All results below come from a machine-learned surrogate that estimates what the named method would give; none is a calculation or measurement. Some random noise has been added.

Modelling the hydrogen–lithium complex (H_Ge–Li_i) in diamond-cubic Ge with ML-estimated HSE06 hybrid DFT, one finds that the pairing energy for neutral defects (positive = bound) is 1.3 eV.
Checked the ML-estimated HSE06 hybrid DFT E_bind (neutral pair from neutral constituents, energy released on pairing) for a bismuth atom occupying a tungsten lattice site paired with a germanium atom occupying a tungsten lattice site in 2H-WSe2 and got about 0.6 eV.
Applied to Ru on Ge's site next to Sr on Ge's site in zinc-blende SiGe (F-43m, an ordered alloy), ML-estimated HSE06 hybrid DFT gives the binding energy (positive if they attract) (between neutral defects) as about 1.3 eV.
Within ML-estimated HSE06 hybrid DFT, the Eb (> 0 is attractive) for neutral pair from neutral constituents for the Y–N complex (Y_{Hf}–N_{i}) in HfZrO4 (HZO) (Pc, no. 7, compositionally ordered alloy) comes to about 1.31 eV.
This section concerns an extra tantalum atom between lattice sites at the junction of Al and SiGe(110) (remark: an idealized interface), whose segregation energy (final minus initial energy as the dopant leaves the semiconductor interior for the best interface site) in ML-estimated r2SCAN meta-GGA is -3.5 eV.
We consider a pair made of a Fe substitutional and a Be substitutional in Ge, for which the ML-estimated HSE06 hybrid DFT Eb (energy cost of separating the pair) for neutral defects is about 0.25 eV.
For a system consisting of Fe(110) in contact with PdCoO2(01-12) (delafossite type) across an interface containing 1.3e15 carbon atoms per square centimetre (remark: this method has passed no lab check, and failed one on pairs that react), the ML-estimated r2SCAN+rVV10 relaxed work of separation is about 1.94 J m-2.
The ML-estimated HSE06 hybrid DFT number for the pair binding energy for neutral defects (energy cost of separating the pair) of interstitial Au next to interstitial Co in monoclinic ZrO2 (P21/c) is 2.3 eV.
If ML-estimated HSE06 hybrid DFT is used for F on Ge's site next to Pd on Si's site in zinc-blende SiGe (F-43m, an ordered alloy), the resulting binding energy E_b (positive if bound) for neutral defects is about 2.5 eV.
ML-estimated r2SCAN meta-GGA predicts the interface segregation energy for an extra tantalum atom between lattice sites at the junction of ZrGe (FeB type) and Si(111) (remark: an idealized interface) to be about -2.0 eV.
For a film of Ga(010) on MgF2(110) (rutile type) with 12.6 titanium atoms per square nanometre at the interface (remark: this method failed a lab check: a work of adhesion's change between two substrates), we find the ML-estimated r2SCAN+rVV10 interfacial work of separation to be about 0.8 J m-2.
Note that the ML-estimated r2SCAN meta-GGA relaxed separation energy per unit area for W(110) bonded to TaN(110) (rock salt structure) with an amount of sulfur equivalent to 1/4 ML in between (remark: not checked against measurements) is about 1.7 J m-2.
The ML-estimated r2SCAN meta-GGA data give the bulk-to-interface segregation energy for the Ru (hcp)/Ge(110) interface with one oxygen atom in an interstitial position (remark: an idealized interface) as -0.56 eV.
The ML-estimated HSE06 hybrid DFT number for the binding energy of the complex (positive = bound) for neutral defects of a Ta–Re defect pair (Ta_{i}–Re_{Cu}) in cuprite Cu2O is 1.9 eV.
For the total neutral-cluster binding energy of the Se3InV complex in diamond cubic silicon, ML-estimated HSE06 hybrid DFT yields about 9.21 eV.
As for Co on Ge's site next to interstitial Li in zinc-blende SiGe (F-43m, an ordered alloy), the E$_b$ (neutral pair from neutral constituents, isolated defects minus complex) with ML-estimated HSE06 hybrid DFT comes out at 1.7 eV.
